Output of a DFT surrogate for possibly hypothetical materials (not first-principles results)

Mg6Sn3Ir10 in Pmna, orthorhombic / ML-r2SCAN meta-GGA / average linear thermal expansivity at T = 300 K: 9.3 ppm/K
CaYRh2 in P4/mmm, tetragonal / ML-r2SCAN meta-GGA / average linear thermal expansivity at T = 300 K: 11.4 ppm/K
TbCoSi in P4/nmm / ML-r2SCAN meta-GGA / average linear thermal expansivity at T = 300 K: 9.6 ppm/K
Cs2GeOS2 in C2/m, monoclinic / ML-r2SCAN meta-GGA / average linear thermal expansivity at T = 300 K: 28.4 ppm/K
HfTiCSe in P63mc / ML-r2SCAN, quasi-harmonic to first order / α_V/3 at 300 K (r2SCAN): 7.5 ppm/K
LiY4AlSi2 in C2/m, monoclinic / ML-r2SCAN meta-GGA / average linear thermal expansivity at T = 300 K: 11.3 ppm/K
MgCoRuAl in F-43m, cubic / ML-r2SCAN, quasi-harmonic to first order / α_V/3 at 300 K (r2SCAN): 11.4 ppm/K
Ti5InAg2 in I4/mcm, tetragonal / ML-r2SCAN, quasi-harmonic to first order / α_V/3 at 300 K (r2SCAN): 10.6 ppm/K